Neural-network predictions for known or invented materials.

SnTlCsTeS2 (Pnma, orthorhombic), (100) surface | ML-r²SCAN+rVV10 | ionization potential (IP) 4.73 eV
AuCuPdMg3Y3 (P-6, hexagonal) | ML-r2SCAN meta-GGA | shear modulus 22.2 GPa